Output of a DFT surrogate (not calculations)

Task: estimate the ML-r²SCAN result for Co₂RbSe₃ (space group Cmcm).
Answer: energy of formation -0.6 eV per atom

Q: What does ML-r²SCAN give for MgPd₂Sc₂ (space group P4/mbm)?
A: The energy of formation is -0.7 eV per atom.

Task: estimate the ML-r2SCAN+rVV10 result for GaMg₂O₁₄Ta₃Tl₂ (space group C2/m).
Answer: energy of formation -2.5 eV per atom

Q: What does ML-r²SCAN give for Pd₈Si (space group Pbcm)?
A: The energy of formation is -0.3 eV per atom.